Estimated by a model fitted to DFT

Q: What does ML-predicted r2SCAN+rVV10 give for inverse perovskite Ti3InN(110) grown on hexagonal Mg(0001)?
A: The work of separation is 2.15 J/m².

Q: What does ML-predicted r2SCAN+rVV10 give for F-43m BN(110) on P3121 Te(10-10)?
A: The work of separation is 0.32 J/m².

Task: estimate the ML-predicted r2SCAN+rVV10 result for orthorhombic PdGe(111) grown on cubic HfC(100).
Answer: work of separation 1.9 J/m²

Q: What does ML-predicted r2SCAN+rVV10 give for Pm-3m PdCu3(111) on P42/mnm CoGa3(100)?
A: The work of separation is 2.8 J/m².

Task: estimate the ML-predicted r2SCAN+rVV10 result for tetragonal InGaAs2(100) [zincblende (110)] grown on tetragonal BaTiO3(100).
Answer: work of separation 0.69 J/m²

Q: What does ML-predicted r2SCAN+rVV10 give for monoclinic Te2O5(001) grown on orthorhombic Si2N2O(110)?
A: The work of separation is 2.55 J/m².

Q: What does ML-predicted r2SCAN+rVV10 give for AgMg(110) bonded to niobium monoxide-structured NbO(110) (remark: this method has passed no lab check, and failed one on pairs that react)?
A: The work of separation is 2.15 J/m².

Q: What does ML-predicted r2SCAN+rVV10 give for rhombohedral RbHoO2(10-11) grown on tetragonal Sr3Ti2O7(001)?
A: The work of separation is 0.48 J/m².

Task: estimate the ML-predicted r2SCAN+rVV10 result for cubic ThO2(110) grown on orthorhombic SrSnO3(001).
Answer: work of separation 1.54 J/m²

Q: What does ML-predicted r2SCAN+rVV10 give for P63/mmc Mg(10-10) on P42/nmc HgI2(001) (remark: this method failed a lab check: work of separation)?
A: The work of separation is 0.98 J/m².

Q: What does ML-predicted r2SCAN+rVV10 give for monoclinic Ba3P14(010) grown on cubic NaF(100)?
A: The work of separation is 0.2 J/m².

Task: estimate the ML-predicted r2SCAN+rVV10 result for P63/mmc WS2(0001) on P-3m1 SrMg2Bi2(0001).
Answer: work of separation 0.39 J/m²

Task: estimate the ML-predicted r2SCAN+rVV10 result for hexagonal ZrB2(10-11) grown on tetragonal CoGa3(111).
Answer: work of separation 2.59 J/m²

Task: estimate the ML-predicted r2SCAN+rVV10 result for P4/mmm FePt(101) on Pnma Co2Si(101).
Answer: work of separation 4.12 J/m²

Q: What does ML-predicted r2SCAN+rVV10 give for AgMg(110) on SrO(110) (rock salt structure) (remark: this method failed a lab check: a work of adhesion's change between two substrates)?
A: The work of separation is 1.37 J/m².

Q: What does ML-predicted r2SCAN+rVV10 give for Fm-3m PtSn2(110) on Pm-3n V3Si(100)?
A: The work of separation is 2.5 J/m².

Task: estimate the ML-predicted r2SCAN+rVV10 result for cubic CoAl(111) grown on rhombohedral CuAlO2(01-12) (remark: this method failed a lab check: work of separation).
Answer: work of separation 1.64 J/m²

Task: estimate the ML-predicted r2SCAN+rVV10 result for hexagonal NbAu2(10-10) grown on tetragonal TiAl3(101).
Answer: work of separation 4.46 J/m²

Q: What does ML-predicted r2SCAN+rVV10 give for fcc Cu(100) grown on stannite-type Ag2ZnSnS4(103) (remark: this method failed a lab check: work of separation)?
A: The work of separation is 1.85 J/m².

Q: What does ML-predicted r2SCAN+rVV10 give for tetragonal Sr2ZnN2(001) grown on orthorhombic Sr2Nb2O7(010)?
A: The work of separation is 1.12 J/m².

Task: estimate the ML-predicted r2SCAN+rVV10 result for body-centered cubic K(111) grown on cubic Nb3Sn(100).
Answer: work of separation 1.04 J/m²

Q: What does ML-predicted r2SCAN+rVV10 give for B2 TbZn(110) grown on trigonal SrZn2P2(0001) (remark: this method failed a lab check: work of separation)?
A: The work of separation is 1.75 J/m².

Q: What does ML-predicted r2SCAN+rVV10 give for tetragonal MoB(001) grown on cubic Mo3Si(100)?
A: The work of separation is 4.53 J/m².

Task: estimate the ML-predicted r2SCAN+rVV10 result for Pm-3m LaAlO3(100) on P4/nmm BiOF(001).
Answer: work of separation 1.81 J/m²